Estimates for ideal, clean interfaces

ML-estimated r²SCAN+rVV10 gives cubic YMg(100) grown on orthorhombic SrNbO₃(010) a work of separation (WoS) of 2.04 J/m2.
ML-estimated r²SCAN+rVV10 gives bcc Na(100) grown on α-Pt₂Si(112) a work of separation (WoS) of 1.95 J/m2.
ML-estimated r²SCAN+rVV10 predicts that orthorhombic CaAg(010) grown on trigonal SrMg₂Sb₂(101̄1) (remark: this method failed a lab check: work of separation) has a work of separation (WoS) of 0.92 J/m2.
ML-estimated r²SCAN+rVV10 gives Pnma PdSi(011) on P-3m1 Nd2O3(01-11) (remark: this method failed a lab check: work of separation) a work of separation (WoS) of 1.42 J/m2.
ML-estimated r²SCAN+rVV10 gives fcc Cu(110) grown on monoclinic MgV₂O₆(101̄) (remark: this method failed a lab check: work of separation) a work of separation (WoS) of 1.1 J/m2.
ML-estimated r²SCAN+rVV10 predicts that Sr(001) on ZrO2-ended BaZrO3(001) (cubic perovskite structure) (remark: this method failed a lab check: a work of adhesion's change between two substrates) has an interfacial cleavage energy of 1.35 J/m2.
ML-estimated r²SCAN+rVV10 gives P6/mmm ThNi2(0001) on P4132 Ta3Al2C(110) a work of separation (WoS) of 5.03 J/m2.
ML-estimated r²SCAN+rVV10 gives trigonal HfTe₂(0001) grown on α-Ti₃AlC₂(0001) a work of separation (WoS) of 1.86 J/m2.
ML-estimated r²SCAN+rVV10 predicts that R-3m RbHoSe2(10-14) on R-3m KHoS2(10-11) has a work of separation (WoS) of 0.41 J/m2.
ML-estimated r²SCAN+rVV10 predicts that F-43m ZnS(110) on Fm-3m Cs2ZrCl6(110) has a work of separation (WoS) of 0.31 J/m2.
ML-estimated r²SCAN+rVV10 gives tetragonal SrGa₄(112) grown on L10 NbIr(110) a work of separation (WoS) of 3.1 J/m2.
ML-estimated r²SCAN+rVV10 gives hexagonal InGaO₃(0001) grown on cubic BP(111)B a work of separation (WoS) of 1.84 J/m2.
ML-estimated r²SCAN+rVV10 predicts that orthorhombic CrB(010) grown on trigonal Ti₃O(101̄0) has a work of separation (WoS) of 4.21 J/m2.
ML-estimated r²SCAN+rVV10 predicts that the Sn(100)–wurtzite-structured AlN(112̄0) interface (remark: this method failed its lab check) has an interfacial cleavage energy of 0.99 J/m2.
ML-estimated r²SCAN+rVV10 gives hexagonal TiSe(101̄0) grown on tetragonal MgSiAs₂(110) (remark: this method failed a lab check: work of separation) a work of separation (WoS) of 0.71 J/m2.
ML-estimated r²SCAN+rVV10 gives trigonal Mg₃Nb₆O₁₁(112̄0) grown on cubic PbSe(110) a work of separation (WoS) of 1.27 J/m2.
ML-estimated r²SCAN+rVV10 gives tetragonal CoSn₂(110) grown on α-Pt₂Si(101) a work of separation (WoS) of 2.05 J/m2.
ML-estimated r²SCAN+rVV10 predicts that cubic CoGa(110) grown on P-AuBr(001) (remark: this method failed a lab check: work of separation) has a work of separation (WoS) of 0.44 J/m2.
ML-estimated r²SCAN+rVV10 gives α-V₂C(110) grown on tetragonal AlInAs₂(100) [zincblende (110)] (remark: this method failed a lab check: work of separation) a work of separation (WoS) of 3.3 J/m2.
ML-estimated r²SCAN+rVV10 predicts that cubic YB₆(110) grown on tetragonal AlInAs₂(112) [zincblende (110)] (remark: this method failed a lab check: work of separation) has a work of separation (WoS) of 1.58 J/m2.
ML-estimated r²SCAN+rVV10 predicts that the Tl(0001)–W-terminated tungsten carbide-structured WC(0001) interface (remark: this method has passed no lab check, and failed one on pairs that react) has an interfacial cleavage energy of 2.17 J/m2.
ML-estimated r²SCAN+rVV10 predicts that antifluorite K₂S(110) grown on cubic Rb₂TeCl₆(110) has a work of separation (WoS) of 0.23 J/m2.
ML-estimated r²SCAN+rVV10 gives Im-3m Li(110) on P4/mmm SrNb4O6(001) a work of separation (WoS) of 1.67 J/m2.
ML-estimated r²SCAN+rVV10 gives Fd-3m ZrW2(100) on P4/nmm BiOF(001) (remark: this method failed a lab check: work of separation) a work of separation (WoS) of 1.42 J/m2.